Machine-learning estimates, not calculations

monoclinic HfO2, nearest-neighbour pair of Si on the Hf sublattice and interstitial Mn; ML-predicted HSE06 (remark: shallow levels aren't counted); transition level above valence band (+3/+2) 2.22 eV
silicon, Be_i-C_i pair; ML-HSE06 (remark: shallow levels aren't counted); (+1/0) level measured from the valence band maximum 0.56 eV
4H-SiC, Be_Si substitutional defect with Cu substituting for Si as its nearest neighbour; ML-predicted HSE06 (remark: shallow levels aren't counted); ε(-3/-4) measured down from the conduction band edge 0.84 eV
zinc-blende GaAs, Zr on the Ga sublattice and Br on the As sublattice on neighbouring sites; surrogate HSE06; binding energy in the neutral charge state 0.45 eV
hexagonal La2O3 in P-3m1, C_La-Zn_La complex; surrogate HSE06 (remark: shallow levels aren't counted); transition level above valence band (+5/+4) 0.03 eV
wurtzite AlN, substitutional In on the Al sublattice next to N on the Al site; estimated HSE06 (remark: shallow levels aren't counted); E_C − ε(-2/-3) 1 eV
bulk 2H-WS2, nearest-neighbour pair of the Mn interstitial and C substituting for S; ML-HSE06; binding energy for C_S(-1) + Mn_i(+2) → C_S–Mn_i(+1) 2.12 eV
beta-Ga2O3 in C2/m, first-neighbour pair formed by Si at a site normally held by O and one Co atom in an interstitial position; ML-estimated HSE06 (remark: shallow levels aren't counted); transition level below conduction band (+6/+5) 2.59 eV
α-CaF2, nearest-neighbor pair of a copper atom at an interstitial site and a V_Ca vacancy; ML-predicted HSE06 (remark: shallow levels aren't counted); 0/-1 charge-state transition energy above the VBM 4.43 eV
wurtzite GaN, Cl_N substitutional defect adjacent to the Hf_Ga substitutional defect; ML-predicted HSE06; energy gain upon Cl_N(+2) + Hf_Ga(+1) → Cl_N–Hf_Ga(+3) -1.14 eV
anatase TiO2 in I41/amd, substitutional Fe on the Ti sublattice paired with a Sn_Ti substitution; ML-HSE06 (remark: shallow levels aren't counted); +1/0 ionization level above the VBM 1.13 eV
ZnO, Cr interstitial with charge +2, wurtzite; ML-predicted HSE06; migration barrier 1.03 eV